compound; symmetry; functional; estimated energy gap [eV]
Zn5In6Cu16Ge4; R-3m; ML-r²SCAN; 0.0